Estimates, from a fitted model

Columns: ML-estimated E_g [eV]; ML-estimated Young's modulus [gigapascals]
In0.7Ga0.3P: 1.71, 100
CaZn1.94Mg0.06N2: 1.92, 210
Na0.8Li0.2SbTe2: 0.53, 32
As0.83InP0.17 (No. 216): 0.52, 73
Cu1.92Cl0.108O0.96F0.012: 2.43, 28
CsY3Se5: 1.99, 54
Tl2Cd3Se4: 1.70, 36
YZn3P3: 0.81, 120
Nb2V2PbO11: 1.99, 100
In0.89Ga1.11HgSe4: 1.75, 49
Na2B12Se8Cl12O17: 4.01, 23
Na2Ba0.5SnCd0.5Se4: 2.07, 35
RbAlH4: 6.17, 15
CsAg: 2.31, 12
KYSiS4: 3.63, 39
Ba2SmInS5: 2.85, 66